Estimated by a model fitted to DFT

When a pair made of hafnium-site silver and hafnium-site strontium in monoclinic hafnium dioxide is calculated with ML-HSE06 hybrid DFT, the pair binding energy for EF = Ev + Eg/2 (positive means attraction) is -0.94 eV.
We ran ML-estimated HSE06 hybrid DFT on a pair made of aluminum-site calcium and an oxygen interstitial in alpha-aluminium oxide and found that its pair binding energy for neutral defects (positive means attraction) is 1.56 eV.
We ran ML-predicted HSE06 hybrid DFT on a pair made of gallium-site carbon and copper at an interstitial site in monoclinic gallia and found that its pair binding energy for neutral defects (positive means attraction) is 2.52 eV.
We ran ML-r2SCAN meta-GGA on N migration by the interstitial mechanism in SiC in F-43m (3C, charge -1) and found that its migration barrier is 2.34 eV.
When a pair made of nitrogen-site chlorine and boron-site antimony in boron nitride in F-43m is calculated with ML-estimated HSE06 hybrid DFT (remark: shallow levels aren't counted), the (2+/4+) level relative to the valence band maximum is 2.16 eV.
When Ta on In's site next to a vacancy of In in bixbyite In2O3 in Ia-3 is calculated with ML-predicted HSE06 hybrid DFT, the pair binding energy for Ta_In[2+] + Vac_In[3−] ⇌ (Ta_In-Vac_In)[1−] (positive means attraction) is 2.79 eV.
When a pair made of gallium-site germanium and lithium at an interstitial site in wurtzite gallium(III) nitride in P63mc is calculated with surrogate HSE06 hybrid DFT, the pair binding energy for Ge_Ga[1+] + Li_i[1+] + 2 e⁻ ⇌ (Ge_Ga-Li_i)[0] (positive means attraction) is -0.47 eV.
When P on Al's site next to interstitial O in wurtzite AlN in P63mc is calculated with ML-predicted HSE06 hybrid DFT, the pair binding energy for P_Al[2+] + O_i[0] ⇌ (P_Al-O_i)[2+] (positive means attraction) is 0.28 eV.